According to ML-HSE06 on a learned potential's paths, Na hopping between interstitial positions in Na2TaSbO6 (space group R3) (ion charge: 1, path: the easiest) has an E_mig of 0.66 eV. According to ML-r2SCAN on a learned potential's paths, Th hopping between interstitial positions in RaThAs2 (space group R-3m) (ion charge: 3, path: the easiest) has an E_mig of 1.37 eV. At the ML-r2SCAN on a learned potential's paths level, S vacancy hopping in PtV2S7 (space group C2/m) (path: the easiest) shows an E_mig of 0.92 eV. According to ML-r2SCAN on a learned potential's paths, Mg vacancy hopping in MgV2O6 (space group C2/m) (ion charge: 2, path: the easiest) has an E_mig of 1.00 eV. According to ML-r2SCAN on a learned potential's paths, Ta migration by the vacancy mechanism in Hf3Ta12V (space group Pm-3n) (path: the easiest) has an E_mig of 0.85 eV. At the ML-HSE06 on a learned potential's paths level, O vacancy hopping in La3ScO6 (space group Ia-3) (ion charge: -2, path: the easiest) shows an E_mig of 0.67 eV. At the ML-HSE06 on a learned potential's paths level, Cu migration by the vacancy mechanism in CuZn2SnS4 (space group I-42m) (charge: 1, path: the easiest) shows an E_mig of 1.07 eV. According to ML-HSE06 on a learned potential's paths, O vacancy hopping in CuCrO4 (space group P21) (ion charge: -2, path: the easiest) has an E_mig of 0.67 eV. According to ML-r2SCAN on a learned potential's paths, Au migration by the vacancy mechanism in LaAu5Zn (space group I-4m2) (path: the easiest) has an E_mig of 0.40 eV. At the ML-HSE06 on a learned potential's paths level, O migration by the interstitial mechanism in Ba2O(O2) (space group I41/amd) (charge: 2, path: the easiest) shows an E_mig of 0.91 eV. According to ML-r2SCAN on a learned potential's paths, Mo vacancy hopping in Nb7Mo6 (space group R-3m) (path: the easiest) has an E_mig of 1.51 eV. According to ML-HSE06 on a learned potential's paths, O vacancy hopping in GaTaO4 (space group Pbcn) (ion charge: -2, path: the easiest) has an E_mig of 1.32 eV. At the ML-r2SCAN on a learned potential's paths level, Cu vacancy hopping in Cu3InO3 (space group R-3c) (ion charge: 2, path: the easiest) shows an E_mig of 0.58 eV. According to ML-HSE06 on a learned potential's paths, As hopping between interstitial positions in Cs23Al3Te4As8 (space group R3) (path: the easiest) has an E_mig of 0.70 eV. At the ML-r2SCAN on a learned potential's paths level, Fe hopping between interstitial positions in TaFe3 (space group I4/mmm) (path: the easiest) shows an E_mig of 0.33 eV. According to ML-r2SCAN+rVV10 on a learned potential's paths, Zn migration by the interstitial mechanism in CdZnSe2 (space group R3m) (charge: 2, path: the easiest) has an E_mig of 0.70 eV.